Estimates for ideal, clean interfaces

We ran ML-r2SCAN+rVV10 on indium oxyfluoride (011)/Ba2ZnAs2(010) and found that its work of separation W_sep is 1.38 J/m2.
We ran ML-r2SCAN+rVV10 on SrTl(111)/titanium diantimonide (110) and found that its work of separation W_sep is 1.72 J/m2.
We ran ML-r2SCAN+rVV10 on vanadium phosphide (10-10)/Mo3Ga(100) and found that its work of separation W_sep is 3.8 J/m2.
When Cmcm Nb2B3(111) on F-43m TaRuSb(110) is calculated with ML-r2SCAN+rVV10 (remark: this method failed a lab check: work of separation), the work of separation W_sep is 3.24 J/m2.
When iron rhodium (100)/lithium(100) is calculated with ML-r2SCAN+rVV10, the work of separation W_sep is 2.68 J/m2.
When V3S(101)/cobalt monogermanide (100) is calculated with ML-r2SCAN+rVV10, the work of separation W_sep is 3.3 J/m2.
When scandium trialuminide (100)/titanium disilicide (010) [Fddd] is calculated with ML-r2SCAN+rVV10, the work of separation W_sep is 2.46 J/m2.
We ran ML-r2SCAN+rVV10 on yttrium orthoaluminate (001)/Sr2GeSe4(100) and found that its work of separation W_sep is 0.74 J/m2.
We ran ML-r2SCAN+rVV10 on Fm-3m TbAs(100) on Pm-3m TiTc(100) and found that its work of separation W_sep is 2.97 J/m2.
We ran ML-r2SCAN+rVV10 on I4/mmm In(001) on P-3m1 Ho2O2Se(0001) (remark: this method failed a lab check: work of separation) and found that its work of separation W_sep is 0.64 J/m2.
When cobalt monosilicide (110)/hexagonal carbon(0001) is calculated with ML-r2SCAN+rVV10, the work of separation W_sep is 0.34 J/m2.
We ran ML-r2SCAN+rVV10 on Fm-3m MgO(100) on R-3m KYS2(10-14) and found that its work of separation W_sep is 0.43 J/m2.
When pentavanadium trisilicide (100)/ruthenium(0001) is calculated with ML-r2SCAN+rVV10, the work of separation W_sep is 5.24 J/m2.
We ran ML-r2SCAN+rVV10 on technetium(0001)/MgCu2(100) and found that its work of separation W_sep is 3.24 J/m2.
When dimolybdenum boride (211)/lead sulfide (110) is calculated with ML-r2SCAN+rVV10 (remark: this method failed a lab check: work of separation), the work of separation W_sep is 2.01 J/m2.
We ran ML-r2SCAN+rVV10 on ZrCoBi(110)/tin telluride (100) and found that its work of separation W_sep is 1.38 J/m2.